Machine-learning estimates, not calculations

Within ML-estimated r2SCAN+rVV10, cubic GaAs(100) on an orthorhombic SrHfO<sub>3</sub>(010) substrate is found to have a work of separation per unit area of 1.4 J m⁻².